Throughout this document, values are a machine-learned model's estimates of what the named functional would produce, not calculations or measurements. Some random noise has been added.

The value we adopt for the ML-HSE06 binding energy (drop in energy from two distant neutral defects to one neutral pair) of an extra Ru atom on the monolayer in the first coordination shell of one Ti atom adsorbed on the sheet in monolayer WS2 is 3.0 eV.
The table lists the ML-HSE06 defect-defect binding energy for the first-neighbour pair formed by F at a site normally held by O and a single Ni interstitial in TiO2 (P42/mnm) (remark: all defects neutral) as 0.1 eV.
Modelling interstitial Cr with Mn at a site normally held by Cu as its nearest neighbour in cuprite Cu2O with ML-HSE06, one finds that the pairing energy (isolated neutral defects minus neutral pair, positive if bound) is 2.8 eV.
Within ML-HSE06, the pair dissociation energy (energy needed to split the neutral pair into isolated neutral defects) for the nearest-neighbour configuration of substitutional H on the N site and Ba occupying one Ga site in GaN comes to 2.8 eV.
As for substitutional In on the Mo site with an extra Mn atom on the monolayer as its nearest neighbour in monolayer MoSe2, the binding energy (drop in energy from two distant neutral defects to one neutral pair) with ML-HSE06 comes out at 2.59 eV.
